Crystal & Symmetry & Functional & Enthalpy of formation [eV per atom] \\
\hline
C11H14ClNO & P-1, triclinic & ML-r2SCAN+rVV10 & -0.17 \\
Cr5Ge6 & R3m & ML-r2SCAN+rVV10 & 0.08 \\
Ca8PbZn7O16 & Cm, monoclinic & ML-r2SCAN & -2.34 \\
Mg15Sn & P-6m2, hexagonal & ML-r2SCAN & 0.00 \\